* (210) Ti2PtNi surface (Amm2): an ML model of the study of adsorption in HSE06+D4 (starting from r2SCAN's structures) adsorption energy of CO by HSE06+D4 -2.4 eV
* (100) Si3Se4 surface (I-43d): ML-r²SCAN adsorption energy of F by r2SCAN -0.9 eV
* (110) body-centered cubic vanadium surface: ML-r²SCAN adsorption energy of H by r2SCAN -1.1 eV
* RaBa3Al8O16 (P-31m), (0001) surface: an ML model of the study of adsorption in HSE06+D4 (starting from r2SCAN's structures) adsorption energy of CO by HSE06+D4 -0.4 eV
* (001) Ta3Ti12Zn5Co18Ni10 surface (P21/m): an ML model of the study of adsorption in HSE06 (starting from r2SCAN's structures) adsorption energy of CO by HSE06 -1.6 eV
* MoPt6Al (P-6), (12-30) surface: ML-RPBE adsorption energy of H by RPBE -0.4 eV
* Zr3Nb4N8 (P2/m), (101) surface: ML-r²SCAN adsorption energy of F by r2SCAN -2.3 eV
* (100) Fe3Pd4Al surface (P4/mmm): an ML model of the study of adsorption in HSE06 (starting from r2SCAN's structures) adsorption energy of H by HSE06 -0.6 eV
* (100) Zr2TiC3 surface (Immm): ML-RPBE adsorption energy of Cl by RPBE -0.8 eV
* (001) ZrAuSiAs surface (P4/nmm): ML-RPBE adsorption energy of O by RPBE 1.2 eV
* (112) Hf2CoCr2 surface (Immm): ML-RPBE adsorption energy of H by RPBE -0.9 eV
* (01-11) Cu2Sn3 surface (P-3m1): ML-RPBE adsorption energy of H by RPBE 0.4 eV
* (001) Mn3Sc4Ge surface (I4/mmm): ML-RPBE adsorption energy of H by RPBE -0.6 eV
* (01-11) In5Ge3 surface (P-3m1): an ML model of the study of adsorption in HSE06 (starting from r2SCAN's structures) adsorption energy of N by HSE06 1.1 eV
* (010) ScRu3 surface (Immm): ML-r²SCAN adsorption energy of O by r2SCAN -1.9 eV
* Sr2CoGe (R3m), (0001) surface: an ML model of the study of adsorption in HSE06 (starting from r2SCAN's structures) adsorption energy of H by HSE06 -0.7 eV
* Na5Ge2 (R-3m), (21-31) surface: an ML model of the study of adsorption in HSE06+D4 (starting from r2SCAN's structures) adsorption energy of N by HSE06+D4 0.5 eV
* CaNi6P2 (P4/mmm), (001) surface: an ML model of the study of adsorption in HSE06+D4 (starting from r2SCAN's structures) adsorption energy of COOH by HSE06+D4 -1.9 eV
* (0001) Ag3ZnO2 surface (P63/mmc): ML-BEEF-vdW, on RPBE's structures adsorption energy of H by BEEF-vdW -0.5 eV
* Hf5Ti9Zn4Ni6Pd6 (P-4m2), (114) surface: ML-r²SCAN adsorption energy of F by r2SCAN -2.7 eV
* (213) Li4Hg3Sb surface (I4/mmm): ML-BEEF-vdW, on RPBE's structures adsorption energy of CO by BEEF-vdW -0.3 eV
* (111) BiRh2O5 surface (Pnma): ML-RPBE adsorption energy of O by RPBE 1.9 eV
* (110) Sc5CS4 surface (I4/mmm): ML-r²SCAN adsorption energy of S by r2SCAN -2.0 eV
* (102) FePt5 surface (P4/mmm): ML-RPBE adsorption energy of O by RPBE 0.8 eV
* copper aluminum disulfide (CuAlS2) (I-42d), (110)-oriented surface: an ML model of the study of adsorption in HSE06+D4 (starting from r2SCAN's structures) adsorption energy of H by HSE06+D4 0.8 eV
* Mg2AuZn (P21/m), (11-2) surface: ML-RPBE adsorption energy of CO by RPBE -0.2 eV
* (111) Y6Cu2O surface (C2/m): ML-r²SCAN adsorption energy of C by r2SCAN 0.9 eV
* (310) A15 trichromium silicide surface: ML-r²SCAN adsorption energy of HCOO by r2SCAN -3.0 eV
* (100) ordered Hf0.25Ti0.75N surface (Pm-3m): ML-r²SCAN adsorption energy of H by r2SCAN -0.3 eV
* PbIrO4 (I41/a), (001) surface: an ML model of the study of adsorption in HSE06+D4 (starting from r2SCAN's structures) adsorption energy of OH by HSE06+D4 1.5 eV
* (001) ErCo2C2 surface (I4/mmm): ML-r²SCAN adsorption energy of O by r2SCAN -2.2 eV
* (10-10) WC-type BRu surface: ML-RPBE adsorption energy of OH by RPBE -0.6 eV